Machine-learning estimates, not calculations

Formula, Method, Remark, Work of separation [J/m²]
Pmmn TaNi3(010) on Pmmn RuB2(100), surrogate r²SCAN+rVV10, -, 5.3
Si-terminated X1 oxyorthosilicate-structured La₂SiO₅ (010) with an AgMg (110) overlayer, surrogate r²SCAN+rVV10, this method failed a lab check: a work of adhesion's change between two substrates, 0.83